Compound  Space group  System  Theory  Remark  Result
K2MnSe2  #72  -  ML-r2SCAN+rVV10  -  shear modulus of elasticity 10.4 GPa
ScAsO4  Cmmm  (110) surface, from the bulk band edges  ML-hybrid DFT (HSE06)  -  IP 8.76 eV
Zr3Au on Ga2AsP(001)  -  -  ML-DFT (r2SCAN)  -  interfacial energy -0.67 J m-2
La5OSi3  #140  (100) facet  ML-DFT (r2SCAN)  -  work function 2.20 eV
Cs2GaSe2  #36  native Se interstitial (Se_{i})  ML-hybrid DFT (HSE06)  further charges may be stable  donor level (1+/0) above Ev 0.15 eV
Al2Cd2S5  #160  (0001) facet, from the bulk band edges  ML-hybrid DFT (HSE06)  -  IP 5.58 eV
Cu2Gd3Rh6  #229  -  ML-DFT (PBEsol)  -  room-temperature resistivity 43.9 μΩ cm
Li2Mo2O7  P-1  -  ML-DFT (r2SCAN)  -  shear modulus of elasticity 25.8 GPa
NbO4Rh  #12  -  ML-DFT (r2SCAN)  -  effective mass (holes) 2.54 m_e
Ag2MgSnSe2S2  C2  H on Se's site, in the growth that favours it most  ML-r2SCAN with HSE06 band edges  further charges may be stable  midgap formation energy 1.58 eV
HfO3Ra  #194  -  ML-hybrid DFT (HSE06)  -  E_form -3.32 eV atom⁻¹
amorphous Si78Co22 oxynitride with 36% N  -  -  ML-r2SCAN+rVV10  a learned potential made the glass  modulus of elasticity 123 GPa
crystalline Hf3TiN4 in contact with amorphous HfO2, interfacial oxygen 4.5 nm⁻²  -  -  ML-DFT (r2SCAN)  a learned potential made the glass; this method failed a lab check  effective work function 4.09 eV
O9V2Zn4  #4  Al-for-Zn substitution (Al_{Zn})  ML-r2SCAN with HSE06 band edges  further charges may be stable  donor level (1+/0) above Ev 2.96 eV
GaAs0.1875Sb0.8125/In0.5Al0.5As0.5Sb0.5 on GaSb(001)  -  -  ML-HSE06 + SOC  this method failed a lab check  conduction band offset of the second layer with respect to the first layer 0.21 eV
amorphous Sn12Te65Se23  -  -  ML-r2SCAN+rVV10  a learned potential made the glass  mass per unit volume 5.60 g cm⁻³